Estimates for ideal, clean interfaces

formula & theory & remark & W$_{sep}$ [J/m2] \\
\hline
Fm-3m ThN(100) on Im-3m Na(110) & surrogate r2SCAN+rVV10 & - & 0.54 \\
cubic PdSb$_{2}$(111) on hexagonal Hf$_{3}$Al$_{3}$C$_{5}$(0001) & surrogate r2SCAN+rVV10 & - & 2.82 \\
Pnnm Pd2B(010) on Pm-3m NbRh3(100) & surrogate r2SCAN+rVV10 & - & 4.02 \\
monoclinic TaAs$_{2}$(20$\bar{1}$) on tetragonal ZnCN$_{2}$(110) & surrogate r2SCAN+rVV10 & this method failed a lab check: work of separation & 0.67 \\
hexagonal Hf$_{3}$Al$_{3}$C$_{5}$(0001) on rhombohedral CaCO$_{3}$(0001) & surrogate r2SCAN+rVV10 & this method failed a lab check: work of separation & 1.45 \\
P4/nmm HfSiS(001) on P42/nmc HfO2(100) & surrogate r2SCAN+rVV10 & this method failed a lab check: work of separation & 0.86 \\
Fm-3m Ni(110) on Fm-3m ZrN(100) & surrogate r2SCAN+rVV10 & - & 2.87 \\
TiO$_{2}$(101) [I4$_{1}$/amd] on hexagonal MgMoN$_{2}$(0001) & surrogate r2SCAN+rVV10 & - & 2.14 \\
P4/mbm Ta3B2(100) on Fm-3m NaF(100) & surrogate r2SCAN+rVV10 & this method failed a lab check: work of separation & 1.05 \\
tetragonal TaAs(001) on cubic ZrRh$_{3}$(110) & surrogate r2SCAN+rVV10 & - & 4.92 \\
rhombohedral RbNdS$_{2}$(10$\bar{1}$4) on hexagonal BeO(11$\bar{2}$0) & surrogate r2SCAN+rVV10 & - & 0.6 \\
tetragonal K$_{2}$MgH$_{4}$(001) on tetragonal MgSiAs$_{2}$(001) & surrogate r2SCAN+rVV10 & - & 0.77 \\